Machine-learning estimates, not calculations

Calculations on Fm-3m LiBr(110) on F-43m AlP(110) with estimated r²SCAN+rVV10 yield a work of separation (WoS) of 0.9 J m⁻².
Calculations on Ba2NF (01-12) covered by Na2O (111) with estimated r²SCAN+rVV10 yield a work of separation (WoS) of 0.8 J m⁻².
With estimated r²SCAN+rVV10, we obtain for bcc W (100) covered by Ni3Se2 (10-11) a work of separation (WoS) of 3.4 J m⁻².
Calculations on NiAl (110) in contact with ZrSi2 (001) with estimated r²SCAN+rVV10 (remark: this method has passed no lab check, and failed one on pairs that react) yield an interfacial cleavage energy of 2.7 J m⁻².